ML estimates for materials that may not exist

compound  symmetry  method  ρλ product along the best axis [×10⁻¹⁶ Ω m²]
La6ZnGe  I4/mmm  ML-r²SCAN  20
CeAuCo  No. 189  ML-r²SCAN  19
Zr5ZnSb2  Cmcm  ML-r²SCAN  14
Mn3TiTe6  No. 146  ML-r²SCAN  44
Y2Mg42TiPd3  No. 44  ML-r²SCAN  22
ScCo4Rh4  No. 139  ML-r²SCAN  10
Ti4NiGa10Ge  I4/mmm  ML-r²SCAN  17
La8GeRh2Pd  P2/m  ML-r²SCAN  26
La22PrSc3Pt2  No. 38  ML-r²SCAN  26
Hf4CoBi2  No. 140  ML-r²SCAN  17
NbNi6Ge  P-6m2  ML-r²SCAN  13
Ba6Mg8TiAg9Au2  Pbam  ML-r²SCAN  21
Y5NiAu6  No. 71  ML-r²SCAN  13
Ca2Pt7AlCu3  No. 119  ML-r²SCAN  19
LaCoRh4O2  No. 166  ML-r²SCAN  16
Y3Cu2Ge3  No. 63  ML-r²SCAN  24